Learned estimates of DFT results for real and hypothetical materials.

a-Si$_{0.59}$Ta$_{0.41}$O$_{2.205}$ was studied in an ML model of a learned potential, where its volumetric mass density equals 4.1 g/cc. cubic AgSn$_2$Se$_4$ [#227] was studied in ML-hybrid DFT (HSE06), where its estimated VBM–CBM gap equals 0.0 eV. The point defect V$_\text{O}$ (q = 0) in monoclinic ScAl$_3$O$_6$ [#9] (O-rich conditions) was studied in ML-DFT (r2SCAN), where its formation energy E$_f$ equals 6.8 eV. Within ML-HSE06 + SOC, the Ga$_{0.875}$In$_{0.125}$As–Al$_{0.0625}$Ga$_{0.9375}$As$_{0.5}$P$_{0.5}$ heterointerface, (001) orientation, at the in-plane lattice constant of Si (remark: this method failed a lab check) is found to have a valence band step from Al$_{0.0625}$Ga$_{0.9375}$As$_{0.5}$P$_{0.5}$ to In$_{0.125}$Ga$_{0.875}$As of 0.4 eV. La4Y2In2Si4Rh3 [P4/m] was studied in ML-DFT (r2SCAN), where its shear modulus of elasticity equals 41 GPa. amorphous Mg85Sr15 oxide was studied in ML-r2SCAN with HSE06's shift (remark: a learned potential made the glass; this method failed a lab check), where its estimated Tauc bandgap E$_g$ equals 4.2 eV. Within ML-DFT (r2SCAN), Fe$_{0.46}$Co$_{0.34}$P$_{0.2}$ metallic glass (remark: a learned potential made the glass; the modulus is about 15% above a fully relaxed glass's) is found to have an E-modulus of 157 GPa. Within ML-DFT (r2SCAN), Ca-doped Rh at 450 K is found to have a ΔG$_{seg}$ at grain boundaries of -1.3 eV. a hafnium trisulfide (001) [P2$_1$/m]/yttrium scandate (001) [Pnma] junction was studied in ML-r2SCAN+rVV10 (remark: this method failed a lab check), where its ideal work of separation (W$_{sep}$) equals 0.4 J m-2. amorphous Si46Al35La19 oxynitride with 8% N was studied in ML-hybrid DFT (HSE06) (remark: a learned potential made the glass), where its estimated electronic gap counting tail states equals 4.9 eV. Within ML-DFT (r2SCAN), diamond(110) covered by yttrium antimonide is found to have an interface energy per unit area of 4.3 J m-2. The (010) surface of KTmHgS3 [Cmcm] (from the bulk band edges) was studied in ML-hybrid DFT (HSE06) (remark: 4f levels left out), where its IP equals 4.1 eV. The (103) surface of YZr4C5 [Immm] was studied in ML-DFT (r2SCAN), where its work function Φ equals 4.0 eV. Within ML-DFT (r2SCAN), tetragonal CoAlTeO$_6$ [#102] (for T = 300 K) is found to have a κ$_{lat}$ without phonon-isotope scattering of 40 W/(m·K). Within ML-r2SCAN with HSE06 band edges, interstitial Ba in Ba3WN4 [Pmn21] (in the growth that favours it most) (remark: further charges may be stable) is found to have an E$_{form}$ (E$_F$ at midgap) of 1.7 eV. rhombohedral Ba$_6$SnSb$_4$O$_{18}$ [#166] was studied in ML-DFT (r2SCAN), where its isotropic average of the lattice thermal conductivity tensor at 300 K without isotopic disorder (phonon Boltzmann equation, r2SCAN meta-GGA) equals 2.7 W/(m·K).